Estimated by a model fitted to DFT

the orthorhombic PtF₄(010)/cubic CdTe(111)B interface was studied in surrogate r²SCAN+rVV10, where its separation work equals 1.06 J/m^2.